Estimates for ideal, clean interfaces

When cubic Mg$_2$Sn (110) on tetragonal BaAu$_2$O$_4$ (112) is calculated with ML-estimated r²SCAN+rVV10, the ideal work of separation (W$_{sep}$) is 3.69 J/m².
When perovskite Ti$_3$AlN (100) on 1:2 ordered perovskite Ba$_3$MgNb$_2$O$_9$ (01$\bar{1}$1) is calculated with ML-estimated r²SCAN+rVV10 (remark: this method failed a lab check: work of separation), the ideal work of separation (W$_{sep}$) is 3.33 J/m².
When cubic ScAl$_3$ (100) on rhombohedral CaCN$_2$ (01$\bar{1}$2) is calculated with ML-estimated r²SCAN+rVV10 (remark: this method failed a lab check: work of separation), the ideal work of separation (W$_{sep}$) is 0.6 J/m².
When tetragonal NbRu (101) on half-Heusler YNiSb (110) is calculated with ML-estimated r²SCAN+rVV10 (remark: this method failed a lab check: work of separation), the ideal work of separation (W$_{sep}$) is 3.18 J/m².
We ran ML-estimated r²SCAN+rVV10 on rhombohedral Ni$_3$S$_2$ (21$\bar{3}$1) on β-MoTe$_2$ (001) and found that its ideal work of separation (W$_{sep}$) is 0.34 J/m².
We ran ML-estimated r²SCAN+rVV10 on P6/mmm YCu5(0001) on P63/mmc Ru(10-11) and found that its ideal work of separation (W$_{sep}$) is 4.38 J/m².
We ran ML-estimated r²SCAN+rVV10 on Ca(001) on TiAl-ended Ti3AlN(001) (antiperovskite structure) (remark: this method has passed no lab check, and failed one on pairs that react) and found that its separation work is 1.48 J/m².
When tetragonal Sn (100) on orthorhombic Au$_2$O$_3$ (100) is calculated with ML-estimated r²SCAN+rVV10 (remark: this method failed a lab check: work of separation), the ideal work of separation (W$_{sep}$) is 3.4 J/m².
We ran ML-estimated r²SCAN+rVV10 on orthorhombic Pd$_3$Te$_2$ (010) on tetragonal NbAs (001) and found that its ideal work of separation (W$_{sep}$) is 3.34 J/m².
We ran ML-estimated r²SCAN+rVV10 on tetragonal PbTiO$_3$ (100) on orthorhombic PdF$_4$ (100) and found that its ideal work of separation (W$_{sep}$) is 1.55 J/m².
When Pm-3m ZrRh3(110) on P63/mmc Ti2GaN(0001) is calculated with ML-estimated r²SCAN+rVV10, the ideal work of separation (W$_{sep}$) is 5.42 J/m².
When Fe2P-type Pd$_2$Si (10$\bar{1}$0) on orthorhombic CsS (011) is calculated with ML-estimated r²SCAN+rVV10 (remark: this method failed a lab check: work of separation), the ideal work of separation (W$_{sep}$) is 0.57 J/m².
When zabuyelite-type Li$_2$CO$_3$ (001) covered by Be (0001) is calculated with ML-estimated r²SCAN+rVV10 (remark: this method failed a lab check: a work of adhesion's change between two substrates), the separation work is 0.29 J/m².
We ran ML-estimated r²SCAN+rVV10 on monoclinic TaSe$_3$ (001) on hexagonal Be (0001) and found that its ideal work of separation (W$_{sep}$) is 0.52 J/m².
We ran ML-estimated r²SCAN+rVV10 on rhombohedral NaInSe$_2$ (10$\bar{1}$4) on tetragonal SrHCl (001) and found that its ideal work of separation (W$_{sep}$) is 0.6 J/m².
When CuAl2-type Ni$_2$B (112) covered by Pd (001) is calculated with ML-estimated r²SCAN+rVV10 (remark: this method has passed no lab check, and failed one on pairs that react), the separation work is 3.88 J/m².